Estimates from a network trained on simulations

crystal	symmetry	case	theory	barrier height for migration [eV]
TlRh2B2	Imm2	B migration by the vacancy mechanism, path: the easiest	ML-r2SCAN on a learned potential's paths	1.88
PbC4NH5S2	P-1	C migration by the interstitial mechanism, charge: 3, path: the easiest	ML-r2SCAN on a learned potential's paths	0.60
LuZrCN	P4/mmm	N migration by the vacancy mechanism, path: the easiest	ML-r2SCAN on a learned potential's paths	3.54
Sr3SiSnO7	Cm	Sr migration by the vacancy mechanism, charge: 2, path: the easiest	ML-r2SCAN on a learned potential's paths	1.39
orthorhombic aluminium orthophosphate	Ima2, No. 46	migration of the Al interstitial, ion charge: 2, path: the easiest	ML-r2SCAN on a learned potential's paths	1.24
orthorhombic Sr5NbN5	Pbcm, No. 57	migration of the Sr interstitial, ion charge: 2, path: the easiest	ML-r2SCAN on a learned potential's paths	0.35
PaGe2	P6422	Ge migration by the vacancy mechanism, path: the easiest	ML-r2SCAN on a learned potential's paths	0.26
Nb2Mo3WO14	P2/c	Nb migration by the vacancy mechanism, charge: 2, path: the easiest	ML-HSE06 on a learned potential's paths	2.64